Estimated by a model fitted to DFT

| Compound | Space group | System | Functional | Remark | Result |
|---|---|---|---|---|---|
| diamond-cubic Ge | Fd-3m | C on Ge's site next to interstitial Mn | surrogate HSE06 | - | binding energy (C_{Ge}^{×} + Mn_{i}^{••} ⇌ (C_{Ge}-Mn_{i})^{••}, positive means attraction) 0.12 eV |
| AlN | - | P–C complex (P_{N}–C_{N}) | ML-HSE06 | - | binding energy (Fermi level at the valence band maximum, positive means attraction) 0.73 eV |
| α-quartz SiO2 | P3221 | As on Si's site next to interstitial Cr | ML-HSE06 | - | binding energy (As_{Si}′ + Cr_{i}^{•} ⇌ (As_{Si}-Cr_{i})^{×}, positive means attraction) 2.45 eV |
| ZnTe | - | diffusion of Zn-site B via Zn vacancies, charge state -1 | ML-estimated r²SCAN | - | migration barrier 1.82 eV |
| monoclinic HfO2 | P21/c | Be on Hf's site next to Ca on Hf's site | ML-HSE06 | - | binding energy (neutral defects, positive means attraction) 1.64 eV |
| bromellite (BeO) | - | Te–Si complex (Te_{O}–Si_{O}) | ML-HSE06 | - | binding energy (Si_{O}^{×} + Te_{O}^{×} ⇌ (Si_{O}-Te_{O})^{×}, positive means attraction) 1.85 eV |
| rutile GeO2 | - | Zn–Al complex (Zn_{Ge}–Al_{Ge}) | ML-estimated HSE06 | shallow levels aren't counted | (3−/2−) triple acceptor level above the valence band 1.83 eV |
| hexagonal BN | - | C–Nb complex (C_{i}–Nb_{B}) | ML-estimated HSE06 | - | binding energy (Nb_{B}^{×} + C_{i}′ ⇌ (Nb_{B}-C_{i})′, positive means attraction) 3.22 eV |
| zinc-blende GaAs | F-43m | In on Ga's site next to Si on As's site | estimated HSE06 | - | binding energy (Fermi level at the valence band maximum, positive means attraction) -0.04 eV |
| corundum Al2O3 | R-3c | diffusion of O-site I via O vacancies, charge state +3 | ML-predicted r²SCAN | - | migration barrier 3.48 eV |
| cuprite Cu2O | Pn-3m | interstitial Hf diffusion, charge state +3 | surrogate r²SCAN | - | migration barrier 1.05 eV |
| SiC | P63mc | Bi migration by the vacancy mechanism, 4H, on C's site, paired with a vacancy of C, charge -1 | ML-predicted r²SCAN | - | migration barrier 4.84 eV |
| bixbyite Sc2O3 | Ia-3 | diffusion of Sc-site Mn via Sc vacancies, charge state +1 | ML-estimated HSE06 | - | migration barrier 2.83 eV |
| monoclinic Ga2O3 | - | Cr–Si complex (Cr_{i}–Si_{Ga}) | ML-HSE06 | - | binding energy (Si_{Ga}^{•} + Cr_{i}^{×} ⇌ (Si_{Ga}-Cr_{i})^{•}, positive means attraction) 0.04 eV |
| C54 TiSi2 | Fddd | diffusion of Si-site Br via Si vacancies | ML-predicted r²SCAN | - | migration barrier 1.11 eV |
| bixbyite Y2O3 | Ia-3 | diffusion of Y-site W via Y vacancies, charge state 0 | surrogate r²SCAN | - | migration barrier 3.31 eV |
| diamond cubic Si | Fd-3m | Ag on Si's site next to interstitial F | ML-estimated HSE06 | shallow levels aren't counted | (0/+) donor level above the valence band 0.44 eV |
| ZrSiO4 | I41/amd | Sc–Ba complex (Sc_{Zr}–Ba_{Zr}) | ML-HSE06 | shallow levels aren't counted | (−/0) acceptor level above the valence band 0.8 eV |
| 2H-WSe2 | P63/mmc | Ga on W's site next to I on Se's site | ML-estimated HSE06 | shallow levels aren't counted | (−/0) acceptor level above the valence band 0.17 eV |
| zinc-blende ZnS | F-43m | interstitial Si diffusion, charge state 0 | surrogate r²SCAN | - | migration barrier 0.78 eV |
| monoclinic ZrO2 | P21/c | interstitial Mn diffusion, charge state +1 | estimated r²SCAN | - | migration barrier 2.88 eV |
| anatase (TiO2) | - | vacancy–P complex (Vac_{Ti}–P_{Ti}) | ML-HSE06 | - | binding energy (P_{Ti}^{•} + Vac_{Ti}′′′′ ⇌ (P_{Ti}-Vac_{Ti})′′′, positive means attraction) 0.91 eV |
| GaN | - | Y–Fe complex (Y_{Ga}–Fe_{Ga}) | surrogate HSE06 | - | binding energy (neutral defects, positive means attraction) 0.07 eV |
| CaF2 | Fm-3m | Na on Ca's site next to interstitial Mn | ML-estimated HSE06 | - | binding energy (Na_{Ca}′ + Mn_{i}^{••} ⇌ (Na_{Ca}-Mn_{i})^{•}, positive means attraction) 1.35 eV |
| HfZrO4 | Pc | Li on Zr's site next to Si on Hf's site, an ordered alloy | estimated HSE06 | shallow levels aren't counted | (5−/3−) transition level above the valence band 5.53 eV |
| hcp Co | P63/mmc | diffusion of Co-site Na via Co vacancies | ML-estimated r²SCAN | - | migration barrier 1.35 eV |
| bixbyite In2O3 | Ia-3 | Sc–Mg complex (Sc_{In}–Mg_{In}) | ML-HSE06 | - | binding energy (Mg_{In}^{•} + Sc_{In}^{×} ⇌ (Mg_{In}-Sc_{In})^{•}, positive means attraction) 0.46 eV |
| rhombohedral YOF | R-3m | diffusion of Y-site Re via Y vacancies, charge state +1 | ML-estimated r²SCAN | - | migration barrier 3.59 eV |
| A-type La2O3 | - | Cd–C complex (Cd_{La}–C_{O}) | ML-predicted HSE06 | shallow levels aren't counted | (2−/−) double acceptor level above the valence band 3.41 eV |
| rhombohedral LaAlO3 | R-3c | interstitial I diffusion, charge state +3 | ML-predicted r²SCAN | - | migration barrier 1.87 eV |
| MgO | - | In–As complex (In_{Mg}–As_{Mg}) | ML-predicted HSE06 | shallow levels aren't counted | (0/2+) transition level above the valence band 4.42 eV |
| ZnO | - | interstitial Ru diffusion, charge state +3 | estimated r²SCAN | - | migration barrier 1.22 eV |